Source of all values: a machine-learned model estimating the named method's output, not calculations or measurements. Some random noise has been added.

Within ML-estimated HSE06, the E_b (positive = bound) for neutral pair from neutral constituents for Au on Ge's site next to Mn on Ge's site in zinc-blende SiGe (F-43m, an ordered alloy) comes to 0.5 eV.
Checked the ML-estimated HSE06 binding energy (positive if they attract) (between neutral defects) for a nearest-neighbor Ti_{i}–Mg_{Ge} pair in diamond-cubic germanium (Fd-3m) and got about 1.66 eV.
Question: For a pair made of Ru incorporated on the Ge sublattice and Zr incorporated on the Ge sublattice (RuGe–ZrGe) in zinc-blende SiGe (F-43m, No. 216, atomically ordered alloy), what is the binding energy of the complex for neutral defects (positive = bound) in ML-estimated HSE06? Answer: about 0.7 eV.
We report the ML-estimated HSE06 overall cluster binding energy (all species neutral, positive when more stable than the fully separated parts) for the vacancy-dopant cluster N2In2V in α-Ge as 4.75 eV.
The ML-estimated HSE06 functional places the interstitial trapping energy (energy before capture minus energy after, neutral charge states throughout) for the iron interstitial held at a single S4V defect in diamond cubic elemental silicon at 0.9 eV.
Q: What is the ML-estimated HSE06 capture energy (drop in energy on adding one neutral interstitial to the neutral cluster) for the sulfur interstitial attached to the vacancy-centred B3V cluster in Ge (germanium)? A: about 4.86 eV.
Result for silicon (Si) containing an extra cobalt atom between lattice sites attached to the vacancy-dopant cluster BV, ML-estimated HSE06 level, incremental binding energy (separate cluster and interstitial minus the combined complex, all neutral): 4.2 eV.
In this work, the total binding energy (neutral cluster relative to all its separate neutral parts, positive if bound) for the dopant-decorated vacancy TeCV in elemental silicon at the ML-estimated HSE06 level is 3.9 eV.
For a single boron interstitial bound to the Ga2V cluster in diamond cubic silicon (Fd$\bar{3}$m), we find the ML-estimated HSE06 trapping energy (energy released when the neutral cluster binds one more neutral interstitial) to be 5.5 eV.
Within the ML-estimated HSE06 approximation, the association energy for neutral pair from neutral constituents (positive = bound) for the arsenic-tantalum pair (As_Si–Ta_Si) in zinc-blende SiGe (modeled as an ordered alloy) takes the value about 0.6 eV.
Our ML-estimated HSE06 estimate of the incremental interstitial binding energy for a vacancy decorated with one Zn on adjacent substitutional sites in diamond cubic silicon after capturing interstitial oxygen (remark: all defects neutral) is 2.4 eV.
Our ML-estimated HSE06 estimate of the binding energy (positive = bound) for neutral pair from neutral constituents for a substitutional gold impurity at the silicon site next to a scandium interstitial in zinc-blende SiGe (an ordered alloy) is about 2.5 eV.
When the defect in diamond-cubic Ge (Fd-3m) made by adding an interstitial sulfur atom to the PV cluster (remark: all defects neutral) is treated with ML-estimated HSE06, the stepwise interstitial binding energy is 3.7 eV.
The ML-estimated HSE06 data give the complex binding energy (neutral pair from neutral constituents, isolated defects minus complex) for Sr on Si's site next to vanadium on Si's site in zinc-blende SiGe (F-43m, an ordered alloy) as 1.7 eV.
Q: What is the ML-estimated HSE06 total binding energy for the Sb4V complex in silicon (Si) (remark: all defects neutral)? A: 6.38 eV.
